Machine-learning estimates, not calculations

At the ML-estimated r2SCAN+rVV10 level, the cubic ErAs (100)/cubic SrTiO₃ (100) interface (remark: this method failed a lab check: work of separation) shows a work per unit area to separate the interface into two free surfaces of 2.1 J/m2. At the ML-estimated r2SCAN+rVV10 level, the orthorhombic Ca₃VN₃ (010)/orthorhombic RuGa₂ (010) interface shows a work per unit area to separate the interface into two free surfaces of 1.5 J/m2. According to ML-estimated r2SCAN+rVV10, the monoclinic NbAs₂ (201̄)/HfO₂ (100) (Pca2₁) interface (remark: this method failed a lab check: work of separation) has a work per unit area to separate the interface into two free surfaces of 1 J/m2. At the ML-estimated r2SCAN+rVV10 level, the orthorhombic TiSi (001)/cubic LiTl (100) interface shows a work per unit area to separate the interface into two free surfaces of 1.6 J/m2. At the ML-estimated r2SCAN+rVV10 level, the hexagonal YbSi₂ (101̄1)/hexagonal MgB₂ (101̄1) interface shows a work per unit area to separate the interface into two free surfaces of 1.8 J/m2. According to ML-estimated r2SCAN+rVV10, the tetragonal ZnSb₂O₆ (100)/tetragonal LaOCl (001) interface has a work per unit area to separate the interface into two free surfaces of 0.3 J/m2. At the ML-estimated r2SCAN+rVV10 level, P63/mmc Hf(10-10) on I4/mcm SrS2(100) (remark: this method failed a lab check: work of separation) shows a work per unit area to separate the interface into two free surfaces of 3.3 J/m2. At the ML-estimated r2SCAN+rVV10 level, Fm-3m BaF2(110) on Cmcm BaPdS2(110) shows a work per unit area to separate the interface into two free surfaces of 0.6 J/m2. According to ML-estimated r2SCAN+rVV10, the tetragonal TaNi₂ (001)/orthorhombic RuSb₂ (101) interface (remark: this method failed a lab check: work of separation) has a work per unit area to separate the interface into two free surfaces of 3 J/m2. According to ML-estimated r2SCAN+rVV10, SrF₂ (111) with an Al (001) overlayer (remark: this method failed a lab check: a work of adhesion's change between two substrates) has a reversible work per unit area to separate the interface into two free surfaces of 0.4 J/m2. At the ML-estimated r2SCAN+rVV10 level, the cubic PrCd (110)/orthorhombic Sr₂Ta₂O₇ (010) interface (remark: this method failed a lab check: work of separation) shows a work per unit area to separate the interface into two free surfaces of 1.3 J/m2. According to ML-estimated r2SCAN+rVV10, I41/amd YSi2(001) on Pm-3m NbIr3(100) has a work per unit area to separate the interface into two free surfaces of 6.5 J/m2. According to ML-estimated r2SCAN+rVV10, the W (110) (Im3̄m)/orthorhombic Nb₂B₃ (010) interface has a work per unit area to separate the interface into two free surfaces of 4.8 J/m2. At the ML-estimated r2SCAN+rVV10 level, Fm-3m NdTe(100) on Pnma Co2Si(001) shows a work per unit area to separate the interface into two free surfaces of 2.1 J/m2. According to ML-estimated r2SCAN+rVV10, P-6m2 MoC(10-10) on Im-3m W(100) has a work per unit area to separate the interface into two free surfaces of 6.2 J/m2. At the ML-estimated r2SCAN+rVV10 level, P42/n Zr3Ge(100) on Pnma Ca2GeO4(010) (remark: this method failed a lab check: work of separation) shows a work per unit area to separate the interface into two free surfaces of 1.7 J/m2.